ML estimates for real and hypothetical materials (not simulated directly).

Calculations on amorphous Zn0.46Ti0.26W0.17Ga0.11O1.655 with ML-r²SCAN+rVV10 (remark: a learned potential made the glass) yield a Young's modulus E of 80 GPa.
Calculations on Fe0.59W0.19B0.09P0.13 glass with ML-r2SCAN (remark: a learned potential made the glass) yield a mass density of 10.0 g/cm^3.
Calculations on Bi and Mo on each other's sites in Bi2MoO5 (space group Cmmm) (charge: 0) with ML-r²SCAN+U yield a total energy change on exchanging the positions of two nearby atoms of 1.6 eV.
With ML-HSE06, we obtain for a substitutional phosphorus impurity at the silicon site (P_Si) in monoclinic Cu2ZnSiSe2S2 (space group C2) (remark: further charges may be stable) a trap level Et − Ev (+/0) of 1.3 eV.